Surrogate-model predictions

Im-3m Na(110) on Im-3m Mo(100); estimated r2SCAN+rVV10; separation work: 1.25 J/m^2
Fm-3m ThP(100) on I-42d MgGeAs2(110); estimated r2SCAN+rVV10 (remark: this method failed a lab check: work of separation); separation work: 1.21 J/m^2
Fm-3m Au(100) on P-3m1 PtTe2(0001); estimated r2SCAN+rVV10; separation work: 1.2 J/m^2
Al(111) deposited on zinc blende-type BN(110); estimated r2SCAN+rVV10 (remark: this method failed its lab check); ideal work of separation (W_sep): 1.11 J/m^2
I-42d ZnSnSb2(101) on I-42d CuAlS2(101); estimated r2SCAN+rVV10; separation work: 0.59 J/m^2
Pmmn Cu3Sn(001) on Fm-3m SrS(100); estimated r2SCAN+rVV10 (remark: this method failed a lab check: work of separation); separation work: 0.73 J/m^2
I41/amd Mo2N(100) on Cmcm CrB(111); estimated r2SCAN+rVV10; separation work: 3.85 J/m^2
I4/mcm CuAl2(110) on Pm-3m ScRh3(111); estimated r2SCAN+rVV10; separation work: 4.34 J/m^2
Pnma PtSi(011) on Cmcm Zr3AlN(001); estimated r2SCAN+rVV10; separation work: 3.45 J/m^2
Pm-3n Mo3Ga(100) on P42/nmc ZrO2(001); estimated r2SCAN+rVV10 (remark: this method failed a lab check: work of separation); separation work: 1.92 J/m^2
P6/mmm LaGa2(10-12) on Pmn21 WTe2(001); estimated r2SCAN+rVV10; separation work: 0.96 J/m^2
R-3m SrSn2As2(0001) on R-3c IrF3(0001); estimated r2SCAN+rVV10 (remark: this method failed a lab check: work of separation); separation work: 1.84 J/m^2
Fm-3m Rh(110) on P42/mnm IrO2(101); estimated r2SCAN+rVV10; separation work: 3.22 J/m^2
P42/mnm Ti2N(210) on Fm-3m ZrO2(111); estimated r2SCAN+rVV10 (remark: this method failed a lab check: work of separation); separation work: 2.28 J/m^2
Pm-3m CuAu3(111) on Pm-3m LaB6(111); estimated r2SCAN+rVV10; separation work: 2.04 J/m^2
C2/m NbTe2(10-1) on I4/mcm Ba3SiO5(001); estimated r2SCAN+rVV10 (remark: this method failed a lab check: work of separation); separation work: 0.66 J/m^2